# Properties predicted by machine learning for known or invented materials

* Sc$_7$Ge$_2$P$_2$ (Imm2): ML-r²SCAN reflectance at a wavelength of 650 nm 43 %
* sodium technetate(VII) (NaTcO$_4$) (P2$_1$/c): ML-HSE06 predicted minimum direct energy gap 4.9 eV
* Ca$_{10}$Mg$_{10}$Sb$_{10}$Te$_2$Se$_3$ (Cmce): ML-r2SCAN+rVV10 cohesive energy including spin-orbit coupling 3.5 eV/atom
* Al$_8$SbIr$_7$O$_{24}$ (P2$_1$): ML-r²SCAN predicted volume deformation potential of the minimum direct band gap -2.1 eV
* Sm$_2$SiTe$_2$Se (R3m): ML-r2SCAN+rVV10 interband ε$_2$ at 3 eV 9
* Ca$_6$Zn$_2$NiO$_9$ (P$\bar{3}$m1): ML-r²SCAN energy gain of the FM state over the most stable alternative spin configuration -1 meV per magnetic atom
* Pb(001)–SnO$_2$(110) (rutile type) interface: ML-r2SCAN+rVV10 (remark: this method failed a lab check) work of adhesion W$_{ad}$ (at most 2γ_metal) 1.0 J/m²
* tetragonal LaOCl(001) grown on cubic BaZrO$_3$(110), lattice match 2: ML-r2SCAN+rVV10 minimum atom–atom distance between film and substrate 2.6 Å